Approximate values from a learned model for real and hypothetical materials.

Task: estimate the ML-DFT (r2SCAN) result for Ce₂Ni₅Rh₅(001) surface (space group Pmmm).
Answer: E_ads of OH (r2SCAN) -1.50 eV

Q: What does ML-RPBE give for Zn₃GaAl₃(0001) surface (space group R3̄)?
A: The E_ad of N using RPBE is -0.08 eV.

Q: What does ML-DFT (r2SCAN) give for BaSrSn(101) surface (space group Pnma)?
A: The E_ad of H using r²SCAN is -0.46 eV.

Task: estimate the ML model of the study of adsorption in HSE06 (starting from r²SCAN's structures) result for the (10-14) surface of Sr2Pt7Ag12 (space group R-3).
Answer: energy of hydrogen adsorption with the Heyd–Scuseria–Ernzerhof (HSE06) functional -0.71 eV

Q: What does ML-RPBE give for the (100) surface of Al3Ag12Sb4Pd4Au (space group P-4m2)?
A: The E_ad of C using RPBE is 3.81 eV.

Q: What does an ML model of the study of adsorption in HSE06+D4 (starting from r²SCAN's structures) give for N₂TaC₃(010) surface (space group Pnma)?
A: The energy change on chlorine adsorption using the HSE06 hybrid functional with Grimme's D4 dispersion is -0.66 eV.

Task: estimate the ML-DFT (r2SCAN) result for the (331) surface of Mn2NiSi (space group F-43m).
Answer: E_ads of CH₃ (r2SCAN) 0.21 eV

Q: What does ML-DFT (r2SCAN) give for Hf₅InN₆(101̄0) surface (space group P3m1)?
A: The E_ad of N using r²SCAN is -0.62 eV.